Every entry in this file is a machine-learned estimate of what the listed functional would return, not a calculated or measured result. Some random noise has been added.

For diamond cubic Si (Fd-3m, No. 227) containing one Ta atom in an interstitial position attached to a dopant-vacancy complex of composition Ga4V, ML-predicted hybrid DFT (HSE06) gives the sequential binding energy (energy with which the preformed neutral cluster holds one further neutral interstitial) as 2.00 eV.
Our ML-predicted DFT (r2SCAN) estimate of the relaxed interfacial work of separation for the Pt(001)/RuO2(100) interface with F at a dose of 1.1e15 cm^-2 (remark: not checked against measurements) is 1.4 J m-2.
Turning to a vacancy of O next to Br on O's site in monoclinic HfO2 (P21/c), the ML-predicted hybrid DFT (HSE06) E_bind for neutral defects (energy cost of separating the pair) amounts to 1.0 eV.
Question: For Sc5Si3 on SiGe(100) with a single W interstitial at the interface (remark: an idealized interface), what is the minimum segregation energy (interface minus semiconductor interior, at the most favourable site) in ML-predicted DFT (r2SCAN)? Answer: -1.9 eV.
Density functional theory with ML-predicted DFT (r2SCAN) puts the bulk-to-interface segregation energy for the Mn interstitial at the Ge(100) face beneath a layer of Y5Si3 (Mn5Si3 type) (remark: an idealized interface) at -3.06 eV.
